{"compound": "MgSnP14", "space_group": "Pnma", "method": "ML-r2SCAN", "electron polaron mass [m_e]": 1.1}
{"compound": "Ca3ZnSb2O9", "space_group": "P63/mmc", "method": "ML-r2SCAN", "electron polaron mass [m_e]": 0.6}
{"compound": "Ra9Ca6V10O40", "space_group": "C2/m", "method": "ML-r2SCAN", "electron polaron mass [m_e]": 14}
{"compound": "samarium pyrogermanate", "space_group": "Fd-3m", "method": "ML-r2SCAN", "electron polaron mass [m_e]": 0.5}
{"compound": "Ag2AlBS4", "space_group": "I-4", "method": "ML-r2SCAN", "electron polaron mass [m_e]": 0.27}
{"compound": "sodium metasilicate", "space_group": "P212121", "method": "ML-r2SCAN", "electron polaron mass [m_e]": 0.9}
{"compound": "Ra2BiAlSe5", "space_group": "Cmc21", "method": "ML-r²SCAN+rVV10 and r²SCAN", "electron polaron mass [m_e]": 0.7}
{"compound": "Bi3ScSe6", "space_group": "R3m", "method": "ML-r²SCAN+rVV10 and r²SCAN", "electron polaron mass [m_e]": 0.35}
{"compound": "lithium orthoniobate", "space_group": "P2/c", "method": "ML-r2SCAN", "electron polaron mass [m_e]": 6}
{"compound": "Gd2VO4(AsO4)", "space_group": "I-4m2", "method": "ML-r2SCAN", "electron polaron mass [m_e]": 3.9}
{"compound": "Na2Cd2FeH8", "space_group": "Cm", "method": "ML-r2SCAN", "electron polaron mass [m_e]": 1.8}
{"compound": "AgMg2InSe4", "space_group": "Cm", "method": "ML-r²SCAN+rVV10 and r²SCAN", "electron polaron mass [m_e]": 0.15}
{"compound": "MgTiNi2Te2", "space_group": "I-42d", "method": "ML-r2SCAN", "electron polaron mass [m_e]": 1.5}
{"compound": "Si7Se4S10", "space_group": "P-4m2", "method": "ML-r²SCAN+rVV10 and r²SCAN", "electron polaron mass [m_e]": 0.8}
{"compound": "CaLu2Se2O2", "space_group": "Fd-3m", "method": "ML-r2SCAN", "electron polaron mass [m_e]": 0.9}
{"compound": "AgSiF5", "space_group": "C2/c", "method": "ML-r2SCAN", "electron polaron mass [m_e]": 1.8}